# Predictions of a model fitted to DFT for materials that may not exist

We ran ML-r²SCAN+rVV10 on cubic potassium scandium selenide (KSc5Se8) (F-43m, no. 216) and found that its vibrational free energy (298 K) is -29 meV/atom.
When Ho3W12CN6 (P3m1) is calculated with ML-r2SCAN meta-GGA, the sunlight absorbed by an opaque piece is 47 %.